Properties predicted by machine learning for materials that may not exist (not calculations)

ML-DFT-r2SCAN predicts that As solute in Ni at 550 K has an intergranular segregation free energy of -0.64 eV.
ML-DFT-r2SCAN gives CaAl (Pm-3m, No. 221) a B_0 of 40.9 GPa.
ML-r2SCAN+rVV10 with HSE06 band edges gives the 1L InSe/VSe2 interface (remark: this method failed a lab check) an n-type barrier height of 1.05 eV.
ML-r2SCAN+rVV10 gives S4At2O15 (P1, No. 1) a predicted VBM–CBM gap of 2.60 eV.
ML-r2SCAN+rVV10 with HSE06 band edges predicts that Ru (0001) bonded to α-cristobalite-type SiO2 (001) has an n-type barrier height of 3.56 eV.
ML-DFT-r2SCAN gives MoRhIr2 (Amm2, No. 38) a plasma frequency ω_p of 4.89 eV.
ML-r2SCAN+rVV10 predicts that KAg2VO4 (I-42m, No. 121) has a ΔH_f of -1.65 eV/atom.
ML-r2SCAN+rVV10 with HSE06 band edges gives Rh (001) bonded to LiNbO3 (11−20) an n-type barrier height of 1.40 eV.